* ordered Mg$_{0.5}$Zn$_{1.5}$Co$_{3}$IrS$_{8}$ (Cc): ML-r2SCAN and PBEsol+U largest shear piezoelectric strain coefficient 2.31 pC/N
* AlIrMnNb (F$\bar{4}$3m): ML-DFT (r2SCAN) largest shear piezoelectric strain coefficient 8.1 pC/N